* a-Ga14Ge25Si8Sb24Se29: ML-r2SCAN+D3 (remark: a learned potential made the glass) formation energy -0.14 eV/atom
* Co2NiAlC (110) surface (P4/mmm): ML-RPBE adsorption energy of H by RPBE -0.43 eV
* a-Si0.89Y0.11O1.162N0.522: ML-DFT (r2SCAN) (remark: a learned potential made the glass) formation energy -2.33 eV/atom
* SrCa2LaCu4 (R-3m): ML-DFT (r2SCAN) shear modulus 14.9 GPa
* C2/m Ga2O3(100) covered by F-43m AlP(110): ML-r2SCAN+rVV10 (remark: this method failed a lab check) work of separation 0.79 J/m²
* K4IrO4 (C2/m): ML-hybrid DFT (HSE06) predicted band gap 2.50 eV
* Ta5Al3V3Fe7 (P4/mmm): ML-DFT (r2SCAN) predicted band gap 0.00 eV
* V2NiPt10Rh (Pmmm): ML-DFT (r2SCAN) formation energy -0.33 eV/atom
* InCuAl4 (115) surface (P4/mmm): ML-DFT (r2SCAN) work function 4.24 eV
* I4/mmm Pt2Si(101) on I4/mmm Y2BiO2(101): ML-r2SCAN+rVV10 (remark: this method failed a lab check) work of separation 1.55 J/m²
* Ta2GeC (P63/mmc), Ge migration by the interstitial mechanism, path: the easiest: ML-r2SCAN on a learned potential's paths migration barrier 0.39 eV
* Fm-3m Ni2FeAl(110) covered by P63mc AlN(11-20): ML-r2SCAN+rVV10 (remark: this method failed a lab check) work of separation 2.35 J/m²